Approximate values from a learned model for real and hypothetical materials

Calculations on BiZn₃Te₄ in I4/mmm with ML-r2SCAN+rVV10 yield a N(EF) including spin-orbit coupling of 0.245 per eV per atom.
With ML-r2SCAN with HSE06's shift, we obtain for non-crystalline Ta–Sr–Zr–Si–O (16.1 at.% Ta, 10.6 at.% Sr, 5.5 at.% Zr, 2.1 at.% Si and 65.8 at.% O) (remark: a learned potential made the glass; this method failed a lab check) a n (λ = 633 nm) of 1.950.
Calculations on Ga₄Mg₃Na₄K₂H₂₄ in Pbca with ML-r2SCAN yield an atomisation energy per atom of 2.34 eV per atom.
Calculations on Ca₃FeSc₄ in P4/mmm with ML-r2SCAN yield a maximum ρλ over the transport axes of 52 ×10⁻¹⁶ Ω m².
Calculations on PdRhCa₂Ba₆ in Fm3̄m with ML-r2SCAN yield a resistivity–mean free path product (ρλ) of 31.5 ×10⁻¹⁶ Ω m².
Calculations on Sc₃In₄S₈ in C2/m with ML-r2SCAN yield an energy width ΔE of the hyperbolic window of 0.063 eV.
Calculations on ScZnON in Pmc2₁ with ML-r2SCAN yield a highest longitudinal piezoelectric coefficient g of 122 mV m/N.
Calculations on Ga₃ZnCo₃ in Pmm2 with ML-r2SCAN yield a CIELAB lightness of 75.7.
Calculations on Ca2AlPt3Ge4 in P-4m2 with ML-r2SCAN yield a plasmonic quality factor −ε1/ε2 at 633 nm of 0.40.
With ML-r2SCAN, we obtain for YVCo3 in P-3m1 a longitudinal sound velocity vL of 5.00 km/s.
With ML-r2SCAN+rVV10, we obtain for La6AlTe5 in C2/m a minimum unscreened plasma energy over polarizations of 3.23 eV.
Calculations on RuNdSi₃ in I4mm with ML-r2SCAN yield a minimum unscreened plasma energy over polarizations of 4.10 eV.